Estimated by a model fitted to DFT

formula	space group	system	functional	binding energy of the complex formed via In_Hf(-1) + Mn_i(+3) → In_Hf–Mn_i(+2) [eV]
monoclinic HfO2	P21/c	complex of indium in place of one hafnium atom and a Mn_i interstitial	ML-HSE06	1.13